Task: estimate the ML-r2SCAN+rVV10 result for Ag₂MgGeTe₄ (I4̄2m).
Answer: energy distance from the lowest conduction band to the next 1.7 eV

Task: estimate the ML-r²SCAN result for Tb2Te3 (P21/m).
Answer: energy distance from the lowest conduction band to the next 0.4 eV

Task: estimate the ML-r2SCAN+rVV10 result for B₃Cl₇ (Pna2₁).
Answer: energy distance from the lowest conduction band to the next 0.0 eV

Q: What does ML-r²SCAN give for CsZnBeS2 (Cmme)?
A: The energy distance from the lowest conduction band to the next is 0.3 eV.

Task: estimate the ML-r2SCAN+rVV10 result for ordered Mg₀.₇₅Zn₀.₂₅Te (P4̄3m).
Answer: energy distance from the lowest conduction band to the next 0.7 eV

Q: What does ML-r²SCAN give for Ra₂(AsS₃)(SH)₃ (P6̄2m)?
A: The energy distance from the lowest conduction band to the next is 0.8 eV.

Task: estimate the ML-r2SCAN+rVV10 result for KSrI₃ (R3̄).
Answer: energy distance from the lowest conduction band to the next 0.4 eV

Task: estimate the ML-r2SCAN+rVV10 result for Cs₃ScNb₃Cl₂₁ (P1̄).
Answer: energy distance from the lowest conduction band to the next 0.0 eV